Estimates for ideal, clean interfaces

Within surrogate r2SCAN+rVV10, I4/m Nb4N5(001) on Im-3m Nb(110) is found to have a work of separation of 3.67 J/m².
Within surrogate r2SCAN+rVV10, the Pd(110) (Fm3̄m)/Cu₂GeSe₃(010) (Cc) interface (remark: this method failed a lab check: work of separation) is found to have a work of separation of 2.49 J/m².
P21/c Sr2B2O5(101) on Pca21 ZrO2(100) was studied in surrogate r2SCAN+rVV10, where its work of separation equals 1.02 J/m².
Pnnm CuSe2(101) on Fm-3m NdTe(100) was studied in surrogate r2SCAN+rVV10, where its work of separation equals 1.53 J/m².